Estimated by a model fitted to DFT

compound  functional  remark  work of separation W_sep [J m⁻²]
Be(0001)/AlF3(11−20)  ML-r2SCAN+rVV10  this method failed a lab check: a work of adhesion's change between two substrates  0.2
MgCl2(0001) covered by Er(10-11)  ML-r2SCAN+rVV10  this method failed a lab check: work of separation  0.4
KHoS2(10-14) covered by LiGa(110)  ML-r2SCAN+rVV10  this method failed a lab check: work of separation  0.8
Pmn21 WTe2(001) on Cmcm V2B3(111)  ML-r2SCAN+rVV10  -  0.8
Pm-3m RbAu(110) on Pbam Bi2Al4O9(010)  ML-r2SCAN+rVV10  -  0.7
PbI2(0001) [4H polytype] covered by VB2(10-11)  ML-r2SCAN+rVV10  this method failed a lab check: work of separation  0.3
Ni(100) covered by Al(110)  ML-r2SCAN+rVV10  -  4.2
V2MoO8(010) covered by NdCd(110)  ML-r2SCAN+rVV10  this method failed a lab check: work of separation  3.5